{"formula": "NdP", "sg": "Fm-3m", "case": "(110) surface", "xc": "ML-r2SCAN+rVV10", "specific surface energy [J/m²]": 1.4}
{"formula": "Nb3Pb on ZnSe(001)", "xc": "ML-r2SCAN with HSE06 band edges", "remark": "this method failed a lab check", "n-type Schottky barrier height [eV]": 1.1}
{"formula": "cubic ordered HgZr₀.₅Ti₀.₅O₃", "sg": "#225", "xc": "ML-hybrid DFT (HSE06)", "estimated E_gap [eV]": 2.6}
{"formula": "cubic TiC (100)/rhombohedral CaPtF₆ (112̄0) stack", "xc": "ML-r2SCAN+rVV10", "remark": "this method failed a lab check", "work of separation (WoS) [J/m²]": 1.1}
{"formula": "orthorhombic Cu₂BeSiS₄", "sg": "#31", "case": "point defect S_Si", "xc": "ML-r2SCAN+rVV10 with HSE06 band edges", "remark": "further charges may be stable", "acceptor level (0/-1) above Ev [eV]": 1.1}
{"formula": "Ni2IrSi", "sg": "R3m", "xc": "ML-DFT (r2SCAN)", "estimated E_gap [eV]": 0.0}
{"formula": "ilmenite CoTiO₃", "case": "point defect Oᵢ", "xc": "ML-hybrid DFT (HSE06)", "remark": "further charges may be stable", "donor level (+1/0) above Ev [eV]": 0.7}
{"formula": "NaPb2InCl8", "sg": "P2/m", "xc": "ML-r2SCAN+rVV10", "effective hole mass [m₀]": 1.4}